Approximate values: calculated results with some random noise added.

Q: What is the approximate DFT-HSE06 transition level below conduction band (+2/-2) for N on O's site next to N on O's site in anatase TiO2 (I41/amd) (remark: a level of N_O–N_O may be missing)? A: 0.69 eV.
The approximate DFT-HSE06 prediction for the transition level below conduction band (+2/0) of the aluminum-aluminum pair (AlHf–AlHf) in monoclinic hafnia (remark: the host may rearrange around Al_Hf–Al_Hf(+2); a lower state of Al_Hf–Al_Hf(+2) may be missing) is about 4.95 eV.
The approximate DFT-HSE06 prediction for the transition level below conduction band (-2/-3) of the vacancy-lithium pair (VZn–LiZn) in wurtzite zinc oxide (P6₃mc) is about 1.05 eV.
We consider the indium-indium pair (InSn–InSn) in rutile tin dioxide, for which the approximate DFT-HSE06 transition level below conduction band (0/-1) is 2.89 eV.
The short answer is that the approximate DFT-HSE06 transition level below conduction band (+1/0) for the nitrogen-aluminum pair (NO–AlGa) in β-gallium(III) oxide (C2/m) is about 2.75 eV.
In this work, the transition level below conduction band (0/-1) for P on Se's site next to a vacancy of W in 2H-WSe2 (P63/mmc) (remark: P_Se–v_W(0) can rearrange into a lower defect; P_Se–v_W can rearrange into a lower defect) at the approximate DFT-HSE06 level is about 0.58 eV.
Using approximate DFT-HSE06, we find that the transition level below conduction band (+1/0) for the carbon-tellurium pair (Cᵢ–Te_Si) in diamond cubic silicon (remark: the host may rearrange around Te_Si–C_i(+1); the host may rearrange around Te_Si–C_i(0)) is about 0.5 eV.
Within approximate DFT-HSE06, the transition level below conduction band (+1/-1) for the vacancy-chlorine pair (VSe–ClSe) in cubic zinc selenide (remark: the host may rearrange around Cl_Se–v_Se(+1); the host may rearrange around Cl_Se–v_Se(-1)) comes to about 0.64 eV.
If approximate DFT-HSE06 is used for the zirconium-zirconium pair (ZrSi–ZrSi) in quartz (silica) (P3₂21), the resulting transition level below conduction band (+1/0) is about 7.1 eV.
For the titanium-fluorine pair (TiMg–FO) in rock-salt magnesium oxide, approximate DFT-HSE06 gives the transition level below conduction band (+1/0) as -0.10 eV.
The approximate DFT-HSE06 number for the transition level below conduction band (-2/-5) of the tantalum-magnesium pair (TaHf–MgHf) in polar orthorhombic hafnia (Pca2₁) (remark: some electrons of Mg_Hf–Ta_Hf(-5) may be the host's own; Mg_Hf–Ta_Hf(-5) may not be converged) is about 0.49 eV.
The table lists the approximate DFT-HSE06 transition level below conduction band (-1/-2) for Hf on In's site next to a vacancy of In in InGaZnO4 (P2/m, an ordered alloy) (remark: Hf_In–v_In can rearrange into a lower defect) as about 2.03 eV.
Property: transition level below conduction band (-2/-3); system: P on C's site next to a vacancy of Si in 4H-SiC (P63mc) (remark: P_C–v_Si can rearrange into a lower defect); approximate DFT-HSE06 value: 0.27 eV.
With the approximate DFT-HSE06 functional, the transition level below conduction band (-1/-3) for Al on Zr's site next to Sr on Hf's site in HfZrO4 (Pc, an ordered alloy) (remark: the host may rearrange around Al_Zr–Sr_Hf(-1)) works out to 4.3 eV.
